Predictions of a model fitted to DFT for real and hypothetical materials

Crystal; Theory; Remark; Estimated optical band gap Eg from the Tauc plot [eV]
amorphous La86Si14 oxide; ML-r2SCAN with HSE06's shift; "a learned potential made the glass; this method failed a lab check"; 5.1
amorphous B0.6Ti0.4O1.7; ML-r2SCAN with HSE06's shift; "a learned potential made the glass; this method failed a lab check"; 4.4
amorphous Si86B14 oxynitride with 23% N; ML-r2SCAN with HSE06's shift; "a learned potential made the glass; this method failed a lab check"; 5.7
amorphous Ga7Te69Se24; ML-r2SCAN with HSE06's shift; "a learned potential made the glass; this method failed a lab check"; 0.6
amorphous B0.72Hf0.21Ge0.07O1.64; ML-r2SCAN with HSE06's shift; "a learned potential made the glass; this method failed a lab check"; 6.3
amorphous Ge28Te57As15; ML-r2SCAN with HSE06's shift; "a learned potential made the glass; this method failed a lab check"; 0.6
amorphous As26Sb43Te31; ML-r2SCAN with HSE06's shift; "a learned potential made the glass; this method failed a lab check"; 0.4
amorphous La0.6Al0.4OxNy (N/(N+O) = 0.27); ML-r2SCAN with HSE06's shift; "a learned potential made the glass; this method failed a lab check"; 3.6